Estimates, from a fitted model

For each compound: ML-estimated enthalpy of formation [eV/at.]; ML-estimated average atomic volume [Å³]; ML-estimated Debye temperature [K]; ML-estimated thermal conductivity [W/(m K)]; ML-estimated linear thermal expansion coefficient [10⁻⁶/K]
SnBaBr4 = -1.65, 34, 144, 0.40, 28
PtZn0.345S1.155 = -0.53, 18.0, 265, 6.6, 7.2
Au12Sb4S13 = -0.14, 22, 119, 0.60, 14
Ni3TeSe6 = -0.30, 19.0, 264, 7.4, 14
MgSrSO = -2.56, 18.4, 383, 3.9, 13
Tb3As4 [Pnma, orthorhombic] = -1.34, 23, 281, 2.6, 12
Cu8GeTe6 = -0.14, 22, 211, 1.1, 15
Ni5O = -0.31, 10.5, 405, 32, 13
Fe2MoO3F6 = -2.28, 13.2, 343, 2.4, 14
Zn1.15Sn0.85N2 = -0.16, 12.9, 459, 24, 5.9
KLi9O5 = -1.97, 9.5, 750, 5.6, 23
CrZn3N4 = -0.30, 11.5, 515, 15, 6.9
NbSr5P5 [Pbcm, orthorhombic] = -1.20, 28, 287, 1.6, 13
AgBeF3 = -2.56, 11.8, 308, 1.6, 20
FeBr = -0.57, 22, 165, 3.0, 22
Sr2ClF3 = -3.91, 17.6, 338, 2.7, 23